Surrogate-model predictions for materials that may not exist:

| Formula | Space group | System | Method | Remark | Result |
|---|---|---|---|---|---|
| YTi3Mn2GeO11 | P3m1 | temperature: 300 | ML-DFT (r2SCAN) | - | mean κ_lat at 300 K with no phonon–isotope scattering (r2SCAN phonon BTE) 3.4 W/m·K |
| RbKSe | #62 | neutral selenium-site vacancy (V_Se), Se-rich | ML-r2SCAN+rVV10 | - | defect formation energy 4.75 eV |
| CsAgF₆ | #132 | - | ML-DFT (r2SCAN) | - | electron band mass 3.3 m₀ |
| SrW₂O₆ | #12 | - | ML-r2SCAN+U | - | formation energy -2.47 eV atom⁻¹ |
| ZnZrO₃ | #161 | - | ML-r2SCAN0 | - | estimated band gap 6.77 eV |
| fcc Cu(111)/rutile-type CoF₂(110) stack | - | - | ML-r2SCAN+rVV10 with HSE06 band edges | this method failed a lab check | n-type SBH 2.63 eV |
| non-crystalline titanium zirconium barium oxynitride (Zr/(Ti+Zr+Ba) = 0.16, Ba/(Ti+Zr+Ba) = 0.12, N/(N+O) = 0.35) | - | - | ML-r2SCAN+rVV10 | a learned potential made the glass | formation energy -2.74 eV atom⁻¹ |
| Fm-3m K2S(110) on R-3m RbLaS2(10-14) | - | - | ML-r2SCAN+rVV10 with HSE06 band edges | - | valence band offset Ev(K₂S) − Ev(RbLaS₂) 0.15 eV |
| HfO₂–Au₃Ti interface, with 4.5 interfacial O atoms per nm² | - | - | ML-DFT (r2SCAN) | a learned potential made the glass; this method failed a lab check | effective metal work function 4.67 eV |
| LiGaO₂(100) with a Ca(111) overlayer | - | - | ML-r2SCAN+rVV10 | this method failed a lab check | separation work 2.47 J/m^2 |
| non-crystalline Ge₀.₃₄Se₀.₂₉As₀.₂₁Te₀.₁₆ | - | - | ML-r2SCAN+D3 | a learned potential made the glass | formation energy -0.01 eV atom⁻¹ |
| Sc2NiSn2 | C2/m | - | ML-DFT (r2SCAN) | - | formation energy -0.60 eV atom⁻¹ |
| β-Al0.5In0.25Ga1.25O3/β-AlIn0.25Ga0.75O3 on β-Al0.5Ga1.5O3(−201) | - | - | an ML model of a dielectric-dependent hybrid + spin-orbit coupling | this method failed a lab check | conduction band offset Ec(β-AlIn₀.₂₅Ga₀.₇₅O₃) − Ec(β-Al₀.₅In₀.₂₅Ga₁.₂₅O₃) 0.37 eV |
| Si₂SnO₆ | #40 | - | ML-DFT (r2SCAN) | - | orientation-averaged linear expansion coefficient α(300 K) 3.8 ppm/°C |
| HgN₂(100) surface | #33 | from the bulk band edges | ML-DFT (r2SCAN) | - | ionization energy 5.35 eV |
| TiTaS₄ | #12 | - | ML-r2SCAN+rVV10 | - | G 32.7 GPa |
| Cs₂NaMnF₆ | #12 | - | ML-r2SCAN+U and HSE06 | - | static relative permittivity 6.52 |
| P63mc CdS(10-10) on P63/mmc Ru(0001) | - | - | ML-r2SCAN+rVV10 | this method failed a lab check | ideal work of separation (W_sep) 1.99 J/m^2 |
| Al(110)/1L SnO junction | - | - | ML-r2SCAN+rVV10 with HSE06 band edges | this method failed a lab check | n-type SBH 1.63 eV |
| Bi₄IrO₉ | #167 | - | ML-DFT (r2SCAN) | - | formation energy -1.06 eV atom⁻¹ |
| Li₃PO₄(010) with a Na(110) overlayer | - | - | ML-r2SCAN+rVV10 with HSE06 band edges | - | n-type SBH 2.73 eV |
| InAlP (62.5% In)/AlAs heterojunction on In₀.₆₂₅Al₀.₃₇₅P(001) | - | - | ML-HSE06 + spin-orbit coupling | this method failed a lab check | valence band offset Ev(In₀.₆₂₅Al₀.₃₇₅P) − Ev(AlAs) -0.15 eV |
| β-Al₀.₂₅In₀.₅Ga₁.₂₅O₃/β-Al₁.₂₅In₀.₅Ga₀.₂₅O₃ heterojunction on β-Ga₂O₃(2̄01) | - | - | an ML model of a dielectric-dependent hybrid + spin-orbit coupling | this method failed a lab check | valence band offset Ev(β-Al₀.₂₅In₀.₅Ga₁.₂₅O₃) − Ev(β-Al₁.₂₅In₀.₅Ga₀.₂₅O₃) 0.29 eV |
| ZnO(0001̄) contacted by LaZn | - | - | ML-DFT (r2SCAN) | - | interfacial energy σ -3.80 J/m^2 |